Estimates, from a fitted model

# ML-estimated Young's modulus [gigapascals]; ML-estimated incompressibility [GPa]
Lu0.35Sc0.65MnSi, 177 113
Al13Y, 106 78
AlZrLaN, 156 103
V4BN3, 441 298
Cr2PC, 323 205
Hf0.1Zr0.9B2, 514 239
MnH2, 112 73
Na2NiP2O7, 76 58
Pt1.9Pd2.1, 164 241
Lu0.2Er0.8IrSi, 201 164
Ta3Ti7C7N3, 486 277
Ti0.36Ta0.344Cr0.086Ni0.21C, 388 277
Ta2.7Ti5.3O0.02, 75 126
Lu8C3SeO25, 111 117
Ti0.95Nb4Si0.05N4O, 378 262
MgY2Si2 (No. 127), 148 79